ML-r²SCAN+rVV10 with HSE06 band edges predicts that NaF(001) (rock salt structure) with an Al(001) overlayer has a Φ_Bn of 3.0 eV.
ML-r²SCAN+rVV10 with HSE06 band edges gives ZnTiO3(10−14) (ilmenite structure) with a Re(0001) overlayer a Φ_Bn of 1.4 eV.
ML-r²SCAN+rVV10 with HSE06 band edges predicts that Li2CO3(001) (zabuyelite structure) with a Pd(001) overlayer has a Φ_Bn of 4.3 eV.
ML-r²SCAN+rVV10 with HSE06 band edges predicts that MgCO3(10−14) (calcite structure) with a W(110) overlayer has a Φ_Bn of 2.5 eV.